{"formula": "Sc3GaS", "sg": "No. 62", "case": "(010) surface", "xc": "ML-r2SCAN+rVV10", "work function Φ [eV]": 3.0}
{"formula": "ThMn2Si2", "sg": "No. 139", "case": "(102) surface", "xc": "ML-r2SCAN meta-GGA", "work function Φ [eV]": 3.7}